formula & space group & functional & remark & estimated electronic band gap [eV] \\
\hline
Cr2Ti2O5S2 & P3m1 & ML-hybrid DFT (HSE06) & - & 1.52 \\
Ni$_6$Ga$_2$O$_9$ & P-31m & ML-G0W0 with spin-orbit coupling & - & 3.90 \\
Mn$_2$Te$_3$As$_3$S$_8$ & P-1 & ML-HSE06 with spin-orbit coupling & - & 1.10 \\
Nb$_2$FePd$_2$ & I4/m & ML-hybrid DFT (HSE06) & - & 0.00 \\
CsScSe$_2$ & R-3m & ML-hybrid DFT (HSE06) & - & 2.14 \\
Zn3Cd2In2Ge4As4P8 & C2 & ML-hybrid DFT (HSE06) & - & 1.21 \\
AgZnVO$_4$ & I-4 & ML-hybrid DFT (HSE06) & - & 3.62 \\
Ca$_2$PrY$_3$SnS$_{10}$ & P2$_1$/m & ML-G0W0 with spin-orbit coupling & 4f levels left out & 1.61 \\
Co$_2$Fe$_4$O$_9$ & P-3c1 & ML-hybrid DFT (HSE06) & - & 2.98 \\
BaLuSi$_4$N$_7$ & P6$_3$mc & ML-hybrid DFT (HSE06) & - & 4.26 \\
Ti$_8$Nb$_3$Te$_{14}$S$_4$ & Immm & ML-hybrid DFT (HSE06) & - & 0.00 \\
Y5Au2In5(TeO4)12 & P2/m & ML-hybrid DFT (HSE06) & - & 2.45 \\
NaAl3Te5 & R32 & ML-hybrid DFT (HSE06) & - & 2.65 \\
TlNiCo$_3$O$_8$ & C2/m & ML-hybrid DFT (HSE06) & - & 1.76 \\
B$_{10}$O$_9$As$_4$ & P-6 & ML-GW (G0W0 from r2SCAN) & - & 3.93 \\
MnTcMoO6 & P42nm & ML-hybrid DFT (HSE06) & - & 1.11 \\
AlSb$_3$O$_6$ & P2$_1$ & ML-hybrid DFT (HSE06) & - & 3.68 \\
Ag$_{16}$InCu$_8$Ga$_7$F$_{56}$ & C2/m & ML-hybrid DFT (HSE06) & - & 3.32 \\
MnInGaSe2S2 & P1 & ML-hybrid DFT (HSE06) & - & 2.69 \\
NiMg$_3$Cd$_4$Sn$_8$P$_{16}$ & I-4 & ML-hybrid DFT (HSE06) & - & 1.00 \\
Y$_2$CuInSe$_4$ & Cmcm & ML-hybrid DFT (HSE06) & - & 1.22 \\
BaCa2GeO & P63mc & ML-hybrid DFT (HSE06) & - & 0.68 \\
AgCu$_3$In$_4$Se$_8$ & P1 & ML-hybrid DFT (HSE06) & - & 0.77 \\
Rb$_2$KRhBr$_6$ & Fm-3m & ML-hybrid DFT (HSE06) & - & 2.82 \\